Surrogate-model predictions

[surrogate r2SCAN+rVV10] Be(0001) on Al-ended Ti3AlC2(0001) (312 MAX structure) (remark: this method has passed no lab check, and failed one on pairs that react): W_sep = 2.59 J/m^2
[surrogate r2SCAN+rVV10] Pm-3m NdZn(110) on Fm-3m Pd(111): W_sep = 3.81 J/m^2
[surrogate r2SCAN+rVV10] P-6m2 WC(11-20) on R-3m B13C2(0001): W_sep = 5.42 J/m^2
[surrogate r2SCAN+rVV10] YCo5(10-10) [P6/mmm]/Ni3C(11-23) [R-3c]: W_sep = 4.11 J/m^2